Surrogate-model predictions

surrogate r²SCAN+rVV10 run on P6/mmm LaZn5(10-10) on P-3m1 HfSe2(0001) (remark: this method failed a lab check: work of separation) finished: work of separation W_sep = 1.13 J m-2